Q: What does ML-r2SCAN+rVV10 with HSE06 band edges give for Pm-3m VIr3(110) on Pbam Ca2SnO4(010), fit 4 (remark: this method failed a lab check)?
A: The electron barrier is 1.17 eV.

Task: estimate the ML-r2SCAN+rVV10 with HSE06 band edges result for the Pt2B(0001)/NaF(100) interface (remark: this method failed a lab check).
Answer: electron barrier 4.40 eV

Task: estimate the ML-r2SCAN+rVV10 with HSE06 band edges result for the ThTe(110)/cubic ZrO2(111) interface (remark: this method failed a lab check).
Answer: electron barrier 0.45 eV

Task: estimate the ML-r2SCAN+rVV10 with HSE06 band edges result for the CoSi2(111)/AgAlTe2(110) interface, lattice match 3 (remark: this method failed a lab check).
Answer: electron barrier 0.99 eV

Q: What does ML-r2SCAN+rVV10 with HSE06 band edges give for the AuSn4(010)/LuNbO4(010) interface (remark: this method failed a lab check)?
A: The electron barrier is 0.79 eV.

Task: estimate the ML-r2SCAN+rVV10 with HSE06 band edges result for the LaZn(110)/CaCO3(0001) interface (remark: this method failed a lab check).
Answer: electron barrier 1.85 eV

Task: estimate the ML-r2SCAN+rVV10 with HSE06 band edges result for the Pt(100)/CdP2(010) interface (remark: this method failed a lab check).
Answer: electron barrier 1.25 eV

Task: estimate the ML-r2SCAN+rVV10 with HSE06 band edges result for the YMg(110)/InGa3N4(010) [wurtzite (11-20)] interface (remark: this method failed a lab check).
Answer: electron barrier 0.25 eV

Q: What does ML-r2SCAN+rVV10 with HSE06 band edges give for Fm-3m TiN(100) on R3m MoS2(0001) (remark: this method failed a lab check)?
A: The electron barrier is 0.29 eV.

Task: estimate the ML-r2SCAN+rVV10 with HSE06 band edges result for Pnma Ni2Si(001) on I4/mmm K2HgO2(110) (remark: this method failed a lab check).
Answer: electron barrier 0.69 eV

Task: estimate the ML-r2SCAN+rVV10 with HSE06 band edges result for I41md NbP(103) on Pc Ag2ZnSiSe4(010) (remark: this method failed a lab check).
Answer: electron barrier 0.89 eV

Q: What does ML-r2SCAN+rVV10 with HSE06 band edges give for the Ti(0001)/CaGe2O5(10-1) interface, lattice match 2 (remark: this method failed a lab check)?
A: The electron barrier is 0.82 eV.

Q: What does ML-r2SCAN+rVV10 with HSE06 band edges give for the TaN(10-10) (P-62m)/B(11-20) interface (remark: this method failed a lab check)?
A: The electron barrier is 1.80 eV.

Q: What does ML-r2SCAN+rVV10 with HSE06 band edges give for the Ti3InN(100)/CaO(100) interface (remark: this method failed a lab check)?
A: The electron barrier is 1.11 eV.

Q: What does ML-r2SCAN+rVV10 with HSE06 band edges give for the K(100)/Ag2ZnSnS4(001) interface (remark: this method failed a lab check)?
A: The electron barrier is 0.09 eV.

Task: estimate the ML-r2SCAN+rVV10 with HSE06 band edges result for the Au(111)/SiC2N4(100) interface (remark: this method failed a lab check).
Answer: electron barrier 3.80 eV

Task: estimate the ML-r2SCAN+rVV10 with HSE06 band edges result for the Zn(0001)/triclinic HfZrO4(101) [baddeleyite (-101)] interface, lattice match 2 (remark: this method failed a lab check).
Answer: electron barrier 1.50 eV

Q: What does ML-r2SCAN+rVV10 with HSE06 band edges give for the HfTe3(001)/ZrOS(100) interface (remark: this method failed a lab check)?
A: The electron barrier is 2.59 eV.

Task: estimate the ML-r2SCAN+rVV10 with HSE06 band edges result for the LaZn5(0001)/BeSiN2(010) interface (remark: this method failed a lab check).
Answer: electron barrier 3.41 eV

Q: What does ML-r2SCAN+rVV10 with HSE06 band edges give for the Pa(110)/ferroelectric orthorhombic ZrO2(100) interface (remark: this method failed a lab check)?
A: The electron barrier is 1.04 eV.

Q: What does ML-r2SCAN+rVV10 with HSE06 band edges give for the Sn(101)/Sm2O2S(0001) interface (remark: this method failed a lab check; 4f levels left out)?
A: The electron barrier is 1.39 eV.

Task: estimate the ML-r2SCAN+rVV10 with HSE06 band edges result for the FePt(001)/Ag2BaSnS4(010) interface (remark: this method failed a lab check).
Answer: electron barrier 1.05 eV

Q: What does ML-r2SCAN+rVV10 with HSE06 band edges give for the YNi2(111)/MgSb2O6(001) interface (remark: this method failed a lab check)?
A: The electron barrier is 0.01 eV.

Task: estimate the ML-r2SCAN+rVV10 with HSE06 band edges result for P-421c Pd4S(001) on P63mc AlN(11-20), fit 2 (remark: this method failed a lab check).
Answer: electron barrier 3.40 eV